Estimates from a network trained on simulations (not first-principles results)

With ML-r2SCAN meta-GGA, we obtain for In₂Pt₅P₂ (P-1, No. 2) an interband ε2 at 5 eV of 8.48.
Calculations on Pd₇Ge₃ (C2/m, No. 12) with ML-r2SCAN meta-GGA yield an interband ε2 at 5 eV of 7.24.